ML-HSE06 with spin–orbit coupling predicts that GaAs0.25Sb0.75/In0.8125Al0.1875As on GaAs(001) (remark: this method failed a lab check) has a band offset CBM(In0.8125Al0.1875As) − CBM(GaAs0.25Sb0.75) of -0.50 eV.
ML-HSE06 with spin–orbit coupling predicts that an In0.1875Al0.6875Ga0.125As0.75Sb0.25/In0.5Al0.5As0.25P0.75 heterostructure, (110) orientation, at the in-plane lattice constant of In0.3125Ga0.6875As (remark: this method failed a lab check) has a band offset CBM(In0.5Al0.5As0.25P0.75) − CBM(In0.1875Al0.6875Ga0.125As0.75Sb0.25) of -0.07 eV.
ML-HSE06 with spin–orbit coupling gives an AlGaAs (81.25% Al)/Al0.1875Ga0.8125As0.875P0.125 heterostructure, (110) orientation, at the in-plane lattice constant of Ge (remark: this method failed a lab check) a band offset CBM(Al0.1875Ga0.8125As0.875P0.125) − CBM(Al0.8125Ga0.1875As) of -0.02 eV.
ML-HSE06 with spin–orbit coupling predicts that an InGaAs (93.75% In)/In0.25Al0.75As0.6875Sb0.3125 heterostructure, (110) orientation, at the in-plane lattice constant of Ge (remark: this method failed a lab check) has a band offset CBM(In0.25Al0.75As0.6875Sb0.3125) − CBM(In0.9375Ga0.0625As) of 0.60 eV.
ML-HSE06 with spin–orbit coupling predicts that a ZnCdSe (37.5% Zn)/Al0.0625Ga0.9375As0.0625Sb0.9375 heterostructure, (001) orientation, at the in-plane lattice constant of InP (remark: this method failed a lab check) has a band offset CBM(Al0.0625Ga0.9375As0.0625Sb0.9375) − CBM(Zn0.375Cd0.625Se) of 0.71 eV.
ML-HSE06 with spin–orbit coupling gives a SiGe (37.5% Ge)/SiGe (28.125% Ge) heterostructure, (001) orientation, at the in-plane lattice constant of Si (remark: this method failed a lab check) a band offset CBM(Si0.71875Ge0.28125) − CBM(Si0.625Ge0.375) of -0.04 eV.
ML-HSE06 with spin–orbit coupling predicts that a SiGe (9.375% Ge)/InAlAs (25% In) heterostructure, (110) orientation, at the in-plane lattice constant of Ge (remark: this method failed a lab check) has a band offset CBM(In0.25Al0.75As) − CBM(Si0.90625Ge0.09375) of 0.40 eV.
ML-HSE06 with spin–orbit coupling predicts that an In0.3125Al0.5Ga0.1875As/ZnSTe (62.5% Te) heterostructure, (001) orientation, at the in-plane lattice constant of InP (remark: this method failed a lab check) has a band offset CBM(ZnS0.375Te0.625) − CBM(In0.3125Al0.5Ga0.1875As) of 0.33 eV.
ML-HSE06 with spin–orbit coupling gives a MgS/ZnMgSe (56.25% Zn) heterostructure, (001) orientation, at the in-plane lattice constant of GaAs0.875P0.125 (remark: this method failed a lab check) a band offset CBM(Zn0.5625Mg0.4375Se) − CBM(MgS) of -0.41 eV.
ML-HSE06 with spin–orbit coupling predicts that an In0.125Ga0.875As0.1875P0.8125/In0.6875Al0.25Ga0.0625As0.9375Sb0.0625 heterostructure, (110) orientation, at the in-plane lattice constant of InP (remark: this method failed a lab check) has a band offset CBM(In0.6875Al0.25Ga0.0625As0.9375Sb0.0625) − CBM(In0.125Ga0.875As0.1875P0.8125) of -0.04 eV.
ML-HSE06 with spin–orbit coupling predicts that a ZnCdSe (37.5% Zn)/InGaP (81.25% In) heterostructure, (001) orientation, at the in-plane lattice constant of InP (remark: this method failed a lab check) has a band offset CBM(In0.8125Ga0.1875P) − CBM(Zn0.375Cd0.625Se) of 0.16 eV.
ML-HSE06 with spin–orbit coupling predicts that AlSb/In0.375Al0.625As0.5625Sb0.4375 on InP(110) (remark: this method failed a lab check) has a band offset CBM(In0.375Al0.625As0.5625Sb0.4375) − CBM(AlSb) of 0.08 eV.
ML-HSE06 with spin–orbit coupling gives an InGaAs (56.25% In)/CdSSe (43.75% Se) heterostructure, (001) orientation, at the in-plane lattice constant of InP (remark: this method failed a lab check) a band offset CBM(CdS0.5625Se0.4375) − CBM(In0.5625Ga0.4375As) of 0.05 eV.
ML-HSE06 with spin–orbit coupling gives an InGaAs (56.25% In)/AlAsSb (12.5% Sb) heterostructure, (001) orientation, at the in-plane lattice constant of GaSb (remark: this method failed a lab check) a band offset CBM(AlAs0.875Sb0.125) − CBM(In0.5625Ga0.4375As) of 0.76 eV.
ML-HSE06 with spin–orbit coupling predicts that a SiGe (25% Ge)/SiGe (90.625% Ge) heterostructure, (001) orientation, at the in-plane lattice constant of Ge (remark: this method failed a lab check) has a band offset CBM(Si0.09375Ge0.90625) − CBM(Si0.75Ge0.25) of 0.59 eV.
ML-HSE06 with spin–orbit coupling gives a GaAsP (37.5% P)/In0.25Al0.5Ga0.25P heterostructure, (001) orientation, at the in-plane lattice constant of GaAs (remark: this method failed a lab check) a band offset CBM(In0.25Al0.5Ga0.25P) − CBM(GaAs0.625P0.375) of -0.18 eV.